Calculated results with some random noise added

When a nearest-neighbor pair of a Cu_i interstitial and C at an O site in corundum (Al2O3) is calculated with approximate HSE06 (remark: C_O–Cu_i(+5) can rearrange into a lower defect; C_O–Cu_i(+5) may not be converged; C_O–Cu_i(+4) may not be converged; the host may rearrange around C_O–Cu_i(+5); a level of C_O–Cu_i may be missing), the position of the +5/+4 level above the VBM is 0.78 eV. When the H_i defect immediately neighbouring one N atom in place of a host O atom in monoclinic HfO2 in P21/c is calculated with approximate HSE06, the E(+2/0) − E_VBM is 2.01 eV. We ran approximate HSE06 on substitutional N on the O site next to Ga substituting for Zr in monoclinic ZrO2 in P21/c and found that its ε(+4/+3) referenced to the valence band edge is 0.93 eV. We ran approximate HSE06 on the Mg_Hf-N_O pair in HfZrO4 in Pc (an ordered alloy) (remark: the host may rearrange around Mg_Hf–N_O(0)) and found that its E(+2/0) − E_VBM is 2.6 eV. When substitutional P on the N sublattice paired with a vacant N site in alpha-GaN is calculated with approximate HSE06, the transition level above valence band (+3/+1) is 0.19 eV.